| Compound | Space group | Case | Functional | Remark | Result |
|---|---|---|---|---|---|
| magnesium germanide (110)/AlInP2 (112) [zincblende (110)] | - | - | ML-r²SCAN+rVV10 with HSE06 band edges | - | valence offset (film less substrate) 1.13 eV |
| (0 2 1) Sc2Cr3Ge4 surface | Cmm2, #35 | - | ML-r2SCAN | - | work function 4.00 eV |
| Na2Hf3Tl2S6 | R3, #146 | - | ML-r2SCAN | - | estimated band gap 0.00 eV |
| PtCrTaO6 | P42nm, #102 | - | ML-r²SCAN+U and PBEsol+U | - | static dielectric constant 17.7 |
| Sb18As14Ge5Se63 glass | - | - | ML-r²SCAN+rVV10 | a learned potential made the glass | Young's modulus 16.7 GPa |
| SnTiNbO6 | Cm, #8 | - | ML-r2SCAN | - | hole mass 3.17 m_e |
| Ge15As13Te33S39 glass | - | - | an ML model of a learned potential | - | density 3.99 g/cm³ |
| YCuOS | P1 | O vacancy | ML-r²SCAN with HSE06 band edges | further charges may be stable | transition level above valence band (+1/0) 1.63 eV |
| NbMnB2 | Pnma | - | ML-r2SCAN | - | bulk modulus 236 GPa |
| Cu4SnO4 | Immm, #71 | - | ML-r2SCAN | - | bulk modulus 102 GPa |
| Fe3Ga2Al6 | P-1, #2 | - | ML-r2SCAN | - | plasma frequency 1.44 eV |
| V in W at 650 K | - | - | ML-r2SCAN | - | free energy of segregation to grain boundaries -0.17 eV |
| La2MgCSb | P4/mmm, #123 | - | ML-r2SCAN | - | plasma frequency 3.42 eV |
| amorphous La53Y47 oxynitride with 41% N | - | - | ML-r²SCAN+rVV10 | a learned potential made the glass | formation energy -2.72 eV/atom |
| Li2ZnCoF6 | R3, #146 | - | ML-r²SCAN+U | - | formation energy -2.76 eV/atom |
| NaTl2MoF6 | Fm-3m | (100) surface | ML-r²SCAN+U | - | surface energy 0.34 J/m2 |
| Hf2Au on CdZnTe2(001) | - | - | ML-r2SCAN | - | interface energy 0.48 J/m² |
| Pm-3m CsHgF3(100) on Pm-3m RuAl(110) | - | - | ML-r²SCAN+rVV10 | this method failed a lab check | work of separation 2.51 J/m² |
| La2Ni15Tl11 | Cm, #8 | - | ML-r²SCAN, from the Fermi surface | - | mean plasma frequency 2.28 eV |
| Ti3BiN | Pm-3m, #221 | - | ML-r2SCAN | - | bulk modulus 141 GPa |
| scandium orthotantalate | C2/m, #12 | - | ML-r2SCAN | - | shear modulus 59 GPa |
| (2 0 1) Ni6CuGa5 surface | Cmmm, #65 | - | ML-r2SCAN | - | surface energy 1.48 J/m2 |
| (1 1 0) HfNiIrMn surface | F-43m, #216 | - | ML-r2SCAN | - | surface energy 1.89 J/m2 |
| Zn2WO4 | C2/c | Dy on Zn's site, in the growth that favours it most | ML-r²SCAN with HSE06 band edges | further charges may be stable | formation energy with Fermi level in mid gap 2.41 eV |